Machine-learning estimates, not calculations

HfSiO4, S_O–V_O pair [-2], zircon-type by ML-r2SCAN => migration barrier 4.32 eV
cubic GaAs, vacancy of As next to interstitial Li by surrogate HSE06 (remark: shallow levels aren't counted) => CBM-referenced depth of ε(+2/0) 0.83 eV
beta-Si3N4, Fe occupying one Si site and the B-on-Si substitution on neighbouring sites by ML-predicted HSE06 => binding energy (positive if they attract) (B_Si(0) + Fe_Si(+1) → B_Si–Fe_Si(+1)) 0.52 eV
3C-SiC, F on Si's site next to interstitial Co by ML-estimated HSE06 => energy released by the reaction F_Si(-1) + Co_i(+1) → F_Si–Co_i(0) 2.69 eV
NiSi2 (space group Fm-3m), vacancy-mediated Ru_Si (V_Si partner), fluorite-type by ML-estimated r2SCAN => long-range migration barrier 2.17 eV
monoclinic hafnium oxide (space group P2_1/c), complex of a vanadium interstitial defect and hafnium-site yttrium by surrogate hybrid DFT (HSE06) => binding energy (positive if they attract) (Y_Hf(-1) + vanadium_i(-1) → Y_Hf–vanadium_i(-2)) 0 eV
θ-Al2O3, Te_O substitution beside Sn replacing an Al atom by ML-HSE06 => association energy for Sn_Al(+1) + Te_O(+2) → Sn_Al–Te_O(+3) -0.86 eV
diamond-cubic Ge (space group Fd-3m), complex of a Sn_Ge substitution and interstitial F by ML-estimated HSE06 (remark: shallow levels aren't counted) => ε(+1/-1) referenced to the valence band edge 0.12 eV
α-quartz SiO2 (space group P3221), Cu_i defect immediately neighbouring the Li interstitial by ML-HSE06 (remark: shallow levels aren't counted) => +2/0 thermodynamic level (from VBM) 4.38 eV
wurtzite ZnO, first-neighbour pair formed by Sn at a site normally held by Zn and the Fe_Zn substitutional defect by ML-estimated HSE06 (remark: shallow levels aren't counted) => (+2/+1) level measured from the valence band maximum 2.33 eV
sinoite (Si2N2O), Ca_Si-Cl_N complex by ML-estimated HSE06 => fixed-charge binding energy for Ca_Si(0) + Cl_N(+2) → Ca_Si–Cl_N(+2) 1.91 eV
cubic diamond (C), single Cu atom replacing C in the first coordination shell of a vacant C site by ML-estimated HSE06 (remark: shallow levels aren't counted) => ε(0/-1) − E_V 1.61 eV
InGaZnO4 (space group P2/m), extra, interstitial chromium atom beside arsenic on the zinc site, an ordered alloy by ML-predicted HSE06 (remark: shallow levels aren't counted) => depth of the +2/+1 level below the CBM 0.7 eV
monoclinic ZrO2, Ta substituting for Zr paired with a Co_i interstitial by ML-estimated HSE06 => association energy for Ta_Zr(0) + Co_i(-1) + e⁻ → Ta_Zr–Co_i(-2) 0.51 eV
wurtzite GaN (space group P63mc), Mn_Ga-Cu_i complex by estimated HSE06 (remark: shallow levels aren't counted) => (+3/+2) level measured from the valence band maximum 0.06 eV
2H-MoS2, Zn occupying one Mo site and the Sn-on-Mo substitution on neighbouring sites by surrogate HSE06 => binding energy when E_F lies at the conduction band's bottom -1.5 eV
β-Ga2O3, C on O's site next to Cu on Ga's site by ML-predicted HSE06 => defect-pair binding energy for C_O(+4) + Cu_Ga(0) → C_O–Cu_Ga(+4) 3.96 eV
rhombohedral LaAlO3, C at a La site beside Ag in place of one Al atom by estimated HSE06 (remark: shallow levels aren't counted) => position of the -3/-5 level above the VBM 4.49 eV
HfZrO4 (space group Pc), Sb_Zr-Ta_Zr complex, an ordered alloy by surrogate HSE06 (remark: shallow levels aren't counted) => ε(-2/-4) − E_V 5.35 eV
zinc-blende InP, V_P-N_i pair by ML-estimated HSE06 (remark: shallow levels aren't counted) => +2/+1 level, VBM-referenced 0.4 eV
cubic BAs (space group F-43m), one Fe atom in an interstitial position as a nearest neighbour of one Br atom in place of a host As atom by ML-estimated HSE06 (remark: shallow levels aren't counted) => ε(+1/0) − E_V 1.21 eV
rutile SnO2, S atom occupying an O site next to Si on the Sn site by surrogate HSE06 => binding energy associated with S_O(+4) + Si_Sn(0) → S_O–Si_Sn(+4) 1.85 eV
BN (space group F-43m), Br migration by the interstitial mechanism, zinc-blende, charge -1 by ML-estimated r2SCAN => migration barrier 2.43 eV
anatase TiO2 (space group I41/amd), complex of the N interstitial and Sc substituting for Ti at nearest-neighbour separation by ML-HSE06 => binding energy in the neutral charge state 1.81 eV